Surrogate-model predictions

I4/mmm Rb2HgO2(110) grown on I4_1/a CaWO4(001) by estimated r²SCAN+rVV10 → work of separation 0.48 J/m²
Pm-3n Nb3Au(110) on R-3m RbLuSe2(0001) by estimated r²SCAN+rVV10 (remark: this method failed a lab check: work of separation) → work of separation 0.47 J/m²
R-3m HgIn(01-12) on P213 PtAl(100) by estimated r²SCAN+rVV10 → work of separation 1.76 J/m²
Sn(100) on a CoO-ended delafossite-type PtCoO2(01−11) substrate by estimated r²SCAN+rVV10 (remark: this method has passed no lab check, and failed one on pairs that react) → work of separation 1.93 J/m²